Estimated by a model fitted to DFT

We ran ML-predicted r2SCAN+rVV10 on Fm-3m SrO(100) on P4/nmm PrOI(001) and found that its work of separation is 0.21 J/m². When a ZrGe(010)/ScB₁₂(110) junction is calculated with ML-predicted r2SCAN+rVV10, the work of separation is 3.29 J/m². We ran ML-predicted r2SCAN+rVV10 on Sr(111) in contact with Nb-terminated NbB₂(0001) (remark: this method has passed no lab check, and failed one on pairs that react) and found that its work of separation is 1.9 J/m². When a Ni(111)/SrMg₂As₂(0001) junction is calculated with ML-predicted r2SCAN+rVV10 (remark: this method failed a lab check: work of separation), the work of separation is 1.66 J/m². We ran ML-predicted r2SCAN+rVV10 on Pm-3m YbHg(110) on Pmmn Cu3Al(100) and found that its work of separation is 2.39 J/m². When Cmcm Y3Ge4(001) on I41md TaP(103) is calculated with ML-predicted r2SCAN+rVV10, the work of separation is 1.9 J/m². We ran ML-predicted r2SCAN+rVV10 on a tetragonal YSi₂(103)/TiC(100) junction and found that its work of separation is 1.95 J/m². When a PdCoO₂(011̄5)/SiO₂(001) (P4₁2₁2) junction is calculated with ML-predicted r2SCAN+rVV10 (remark: this method failed a lab check: work of separation), the work of separation is 2.01 J/m². We ran ML-predicted r2SCAN+rVV10 on Cmcm HfGe2(010) on I4/mmm TiAl3(101) and found that its work of separation is 2.8 J/m². When an YB₁₂(100)/tetragonal ZrO₂(100) junction is calculated with ML-predicted r2SCAN+rVV10 (remark: this method failed a lab check: work of separation), the work of separation is 2.15 J/m². We ran ML-predicted r2SCAN+rVV10 on Na(110) in contact with C-terminated Ti₃AlC(111) (remark: this method has passed no lab check, and failed one on pairs that react) and found that its work of separation is 1.48 J/m². We ran ML-predicted r2SCAN+rVV10 on P42/nmc ZrO2(100) on Fm-3m Cs2ZrCl6(100) and found that its work of separation is 0.31 J/m². When Cmcm ZrGe2(021) on Fm-3m Al(111) is calculated with ML-predicted r2SCAN+rVV10, the work of separation is 1.72 J/m². We ran ML-predicted r2SCAN+rVV10 on Pm-3m CoAl(100) on P-3m1 La2O2S(01-11) (remark: this method failed a lab check: work of separation) and found that its work of separation is 2.21 J/m². We ran ML-predicted r2SCAN+rVV10 on a Ti₃AlC₂(0001)/Cu(110) junction and found that its work of separation is 4.03 J/m². We ran ML-predicted r2SCAN+rVV10 on Pnma NiGe(101) on Pm-3m TlBr(110) (remark: this method failed a lab check: work of separation) and found that its work of separation is 0.87 J/m². When a ZrW₂(111)/SrSi₆N₈(010) junction is calculated with ML-predicted r2SCAN+rVV10 (remark: this method failed a lab check: work of separation), the work of separation is 3.33 J/m². When a NbIr₃(100)/Ba₄Sb₂O(001) junction is calculated with ML-predicted r2SCAN+rVV10 (remark: this method failed a lab check: work of separation), the work of separation is 1.98 J/m². When a tetragonal ZrO₂(100)/SrO(100) junction is calculated with ML-predicted r2SCAN+rVV10, the work of separation is 1.82 J/m². We ran ML-predicted r2SCAN+rVV10 on I41md NbAs(001) on R-3c IrF3(10-11) (remark: this method failed a lab check: work of separation) and found that its work of separation is 3.96 J/m². We ran ML-predicted r2SCAN+rVV10 on a Zr₅Te₄(110)/YbIn(100) junction and found that its work of separation is 1.36 J/m². When a Ni₃N(101̄1)/In(101) junction is calculated with ML-predicted r2SCAN+rVV10, the work of separation is 3.2 J/m². When a HfMo₂(110)/ScNiSb(110) junction is calculated with ML-predicted r2SCAN+rVV10 (remark: this method failed a lab check: work of separation), the work of separation is 3.13 J/m². When an Ir(111)/Ag₂O(100) junction is calculated with ML-predicted r2SCAN+rVV10 (remark: this method failed a lab check: work of separation), the work of separation is 2.8 J/m². When a Hf₂Si(211)/ZrN(100) junction is calculated with ML-predicted r2SCAN+rVV10, the work of separation is 2.25 J/m². We ran ML-predicted r2SCAN+rVV10 on a MgB₂(101̄0)/PdAs₂(100) junction and found that its work of separation is 1.98 J/m². When R-3m Al4C3(0001) on F-43m CdTe(111)A is calculated with ML-predicted r2SCAN+rVV10, the work of separation is 0.38 J/m². When Ti(0001) in contact with BaO(110) is calculated with ML-predicted r2SCAN+rVV10 (remark: this method failed a lab check: a work of adhesion's change between two substrates), the work of separation is 2.11 J/m². We ran ML-predicted r2SCAN+rVV10 on a Pd(100)/AgInS₂(110) junction (remark: this method failed a lab check: work of separation) and found that its work of separation is 2.21 J/m². When TiN(001) in contact with B₂O₃(011̄1) is calculated with ML-predicted r2SCAN+rVV10 (remark: this method failed a lab check: a work of adhesion's change between two substrates), the work of separation is 0.83 J/m². We ran ML-predicted r2SCAN+rVV10 on a NiSb(101̄1)/PbTe(110) junction (remark: this method failed a lab check: work of separation) and found that its work of separation is 1.18 J/m². We ran ML-predicted r2SCAN+rVV10 on a RuB₂(110)/LaSeF(101̄4) junction (remark: this method failed a lab check: work of separation) and found that its work of separation is 1.26 J/m².